Output of a DFT surrogate for known or invented materials:

With ML-r2SCAN+rVV10, we obtain for rhombohedral RaMgTe2 in R3m (absolute temperature 300 K) an isotopically pure lattice thermal conductivity of 1.69 W/(m K).

With ML-r²SCAN, we obtain for hexagonal strontium metaphosphate (SrP2O6) in P63/mcm a mean lattice thermal conductivity with one isotope of each element at 300 K by the Boltzmann equation in r2SCAN of 9.5 W/(m K).

With ML-r²SCAN, we obtain for monoclinic C10H6N4O4S2 in P21/c (absolute temperature 300 K) an isotopically pure lattice thermal conductivity of 1.61 W/(m K).

With ML-r2SCAN+rVV10, we obtain for tetragonal MgIn2GeAs4 in I-42m (absolute temperature 300 K) an isotopically pure lattice thermal conductivity of 12.6 W/(m K).